Q: What does ML-DFT (r2SCAN) give for a (103) slab of Sn2Ra3O7 in #139?
A: The predicted surface band gap is 1.2 eV.

Q: What does ML-r²SCAN+rVV10 give for the (110) surface of Tl2Au2P2Se6 in C2/m?
A: The predicted surface band gap is 1.1 eV.

Q: What does ML-DFT (r2SCAN) give for a (11-20) slab of TiZrPb2O6 in #160?
A: The predicted surface band gap is 3.0 eV.

Q: What does ML-r²SCAN+rVV10 give for the (021) surface of Fr5Cs5AgH8Au in Cmc21?
A: The predicted surface band gap is 1.2 eV.

Task: estimate the ML-r²SCAN+U result for a (100) slab of TiCo2O4 in #227.
Answer: predicted surface band gap 2.4 eV

Task: estimate the ML-DFT (r2SCAN) result for a (100) slab of AgBiLa2S5 in #62.
Answer: predicted surface band gap 1.4 eV

Q: What does ML-DFT (r2SCAN) give for a (01-12) slab of Ga2SrSb2O7 in #155?
A: The predicted surface band gap is 3.0 eV.

Q: What does ML-r²SCAN+U give for a (110) slab of Nb2CoO6 in #136?
A: The predicted surface band gap is 1.9 eV.

Task: estimate the ML-r²SCAN+U result for a (101) slab of Nb2Ni2O7 in #12.
Answer: predicted surface band gap 2.9 eV

Task: estimate the ML-r²SCAN+U result for a (120) slab of AlMnBiO5 in #55.
Answer: predicted surface band gap 1.0 eV

Task: estimate the ML-DFT (r2SCAN) result for a (010) slab of Zn2TcO7P in #8.
Answer: predicted surface band gap 1.2 eV

Task: estimate the ML-DFT (r2SCAN) result for a (010) slab of Sn4AuRb3 in #59.
Answer: predicted surface band gap 0.6 eV